Machine-learning estimates, not calculations

YI3 (0001)/RbNdO2 (0001) interface by ML-predicted r²SCAN+rVV10 -> work per unit area to separate the interface into two free surfaces 0.24 J m-2
PmPo (100)/ScPdSb (110) interface by ML-predicted r²SCAN+rVV10 (remark: this method failed a lab check: work of separation) -> work per unit area to separate the interface into two free surfaces 1.33 J m-2
MgSiAs2 (100)/SiC (111)B (F-43m) interface by ML-predicted r²SCAN+rVV10 -> work per unit area to separate the interface into two free surfaces 2.35 J m-2
TiSi2 (001) (Cmcm)/CaH2 (100) interface by ML-predicted r²SCAN+rVV10 (remark: this method failed a lab check: work of separation) -> work per unit area to separate the interface into two free surfaces 1.51 J m-2
CrB (111)/RbDyS2 (10-11) interface by ML-predicted r²SCAN+rVV10 (remark: this method failed a lab check: work of separation) -> work per unit area to separate the interface into two free surfaces 1.04 J m-2
PtSn (10-11)/Ba2ZnN2 (101) interface by ML-predicted r²SCAN+rVV10 (remark: this method failed a lab check: work of separation) -> work per unit area to separate the interface into two free surfaces 1.71 J m-2
Yb (111)/Rh (111) interface by ML-predicted r²SCAN+rVV10 -> work per unit area to separate the interface into two free surfaces 3.66 J m-2
Pm-3m MgAu(100) on P-3m1 SrMg2Sb2(10-11) by ML-predicted r²SCAN+rVV10 (remark: this method failed a lab check: work of separation) -> work per unit area to separate the interface into two free surfaces 1.14 J m-2